# Approximate values from a learned model (not simulated directly)

We ran ML-r2SCAN with spin–orbit coupling on CaHfTeO6 [P-1, No. 2] and found that its conduction spin splitting is 0 meV.

When Cs6MnGe3Cl18 [P31c, No. 159] is calculated with ML-r2SCAN with spin–orbit coupling, the conduction spin splitting is 0 meV.

We ran ML-r2SCAN with spin–orbit coupling on MgPt(BO3)2 [R-3] and found that its conduction spin splitting is 0 meV.

We ran ML-r2SCAN with spin–orbit coupling on Sr2H3Br [P-3m1] and found that its conduction spin splitting is 0 meV.

We ran ML-r2SCAN with spin–orbit coupling on PuHg(AsO4)2 [P2/m, No. 10] and found that its conduction spin splitting is 0 meV.

When Fr2SeCl6 [Fm-3m, No. 225] is calculated with ML-r2SCAN with spin–orbit coupling, the conduction spin splitting is 0 meV.

When SrLa2MgTeSe6 [P1] is calculated with ML-r2SCAN with spin–orbit coupling, the conduction spin splitting is 7 meV.

We ran ML-r2SCAN with spin–orbit coupling on C10H6F3LiN6 [P-1, No. 2] and found that its conduction spin splitting is 0 meV.

When AgTe3Sb [Pmna, No. 53] is calculated with ML-r2SCAN with spin–orbit coupling, the conduction spin splitting is 0 meV.

When Rb3AuGa4 [Pmmn] is calculated with ML-r2SCAN with spin–orbit coupling, the conduction spin splitting is 0 meV.

When FrAlBr4 [Pnma, No. 62] is calculated with ML-r2SCAN with spin–orbit coupling, the conduction spin splitting is 0 meV.

We ran ML-r2SCAN with spin–orbit coupling on Ca3Ti2O7 [I4/mmm, No. 139] and found that its conduction spin splitting is 0 meV.

We ran ML-r2SCAN with spin–orbit coupling on C14H18Ge2O3S [P-1, No. 2] and found that its conduction spin splitting is 0 meV.

We ran ML-r2SCAN with spin–orbit coupling on Si8H8O4F2 [P-1, No. 2] and found that its conduction spin splitting is 0 meV.

We ran ML-r2SCAN with spin–orbit coupling on SrMg2O3 [P21/m, No. 11] and found that its conduction spin splitting is 0 meV.

When Ge11H5N3O4 [P-1, No. 2] is calculated with ML-r2SCAN with spin–orbit coupling, the conduction spin splitting is 0 meV.

When Rb2Ge2(NH3) [P-1, No. 2] is calculated with ML-r2SCAN with spin–orbit coupling, the conduction spin splitting is 0 meV.

When AgIn4LaSe8 [P-42m, No. 111] is calculated with ML-r2SCAN with spin–orbit coupling, the conduction spin splitting is 0 meV.

We ran ML-r2SCAN with spin–orbit coupling on ThSiS4 [I41/acd, No. 142] and found that its conduction spin splitting is 0 meV.

We ran ML-r2SCAN with spin–orbit coupling on FrTl2F7 [Cmmm, No. 65] and found that its conduction spin splitting is 0 meV.

We ran ML-r2SCAN with spin–orbit coupling on YCuCaS2Se [Cmcm, No. 63] and found that its conduction spin splitting is 0 meV.

We ran ML-r2SCAN with spin–orbit coupling on NaRb3Ag2As2 [Pm] and found that its conduction spin splitting is 0 meV.

We ran ML-r2SCAN with spin–orbit coupling on ordered Hf0.2Zr0.3Ti0.5O2 [Imm2, No. 44] and found that its conduction spin splitting is 0 meV.

When TlSnPSe4 [Pna21, No. 33] is calculated with ML-r2SCAN with spin–orbit coupling, the conduction spin splitting is 1 meV.